* a-La2O3-Y2O3-HfO2 (26.1 mol% HfO2 and 19.1 mol% Y2O3, balance La2O3): ML-r2SCAN+rVV10 (remark: a learned potential made the glass) volumetric mass density 6.46 g/cc
* bilayer CoAlNiS4: ML-r2SCAN+rVV10 (remark: this method failed a lab check) W_sep 0.400 J/m²